These notes report only estimates from a machine-learned model of what the named methods would give, not calculations or measurements. Some random noise has been added.

The binding energy (separated minus paired, all defects neutral) that ML-estimated HSE06 assigns to P at a site normally held by O paired with interstitial Sc at nearest-neighbour distance in BeO is 6.12 eV.
The table lists the ML-estimated HSE06 pair dissociation energy (energy needed to split the neutral pair into isolated neutral defects) for one Te atom in place of a host As atom and interstitial Pd in adjacent positions in the zinc-blende BAs lattice as about 0.4 eV.
The short answer is that the ML-estimated HSE06 pair binding strength (energy by which the neutral pair lies below its separate neutral constituents) for interstitial Ag paired with an extra Zr atom between lattice sites at nearest-neighbour distance in monoclinic HfO2 is about -0.1 eV.
Method: ML-estimated HSE06; property: neutral-pair binding energy (positive when the pair is more stable than its separate neutral parts); structure: a complex of the S_i defect and La occupying one Zn site at nearest-neighbour separation in ZnO (P63mc); value: about 1.9 eV.
The ML-estimated HSE06 pair binding strength (energy by which the neutral pair lies below its separate neutral constituents) for the Be-on-In substitution next to P substituting for O in In2O3 (Ia-3) is 2.21 eV.
For the first-neighbour pair formed by substitutional Sb on the Si site and the Si vacancy in orthorhombic Si2N2O, ML-estimated HSE06 gives the neutral complex binding energy as 5.19 eV.
